Estimates for ideal, clean interfaces

Task: estimate the estimated r2SCAN+rVV10 result for Cu3Au(111) in contact with corundum-structured Al2O3(0001) (remark: this method failed a lab check: a work of adhesion's change between two substrates).
Answer: work of separation 1.29 J m⁻²